crystal & functional & GB segregation free energy [eV] \\
\hline
Ba solute in Pt at 550 K & ML-r²SCAN & -1.98 \\
Mo solute in Al at 850 K & ML-r²SCAN & -0.33 \\
V solute in Pd at 400 K & ML-r²SCAN & -0.11 \\
Bi solute in Pt at 700 K & ML-r²SCAN & -0.69 \\
P in Pd at 750 K & ML-r²SCAN & -1.26 \\
S solute in Cu at 500 K & ML-r²SCAN & -1.00 \\
Nb solute in W at 900 K & ML-r²SCAN & -0.29 \\
Se in Ni at 500 K & ML-r²SCAN & -0.93 \\
S solute in Al at 850 K & ML-r²SCAN & -1.02 \\
Ru solute in Al at 450 K & ML-r²SCAN & -0.48 \\
Rh solute in Al at 750 K & ML-r²SCAN & -0.51 \\
Ti in an hcp Co matrix (T = 400 K) & ML-r²SCAN & -0.34 \\
Ru solute in Rh at 500 K & ML-r²SCAN & -0.10 \\
Sc solute in Al at 450 K & ML-r²SCAN & -0.39 \\
B in hcp Co at 850 K & ML-r²SCAN & -1.27 \\
Bi solute in Mo at 600 K & ML-r²SCAN & -1.64 \\